Estimates from a network trained on simulations for real and hypothetical materials (not simulated directly):

At the ML-HSE06 level, amorphous Ga82Sc18 oxynitride with 19% N (remark: a learned potential made the glass) shows a predicted bandgap with tail states of 3.55 eV.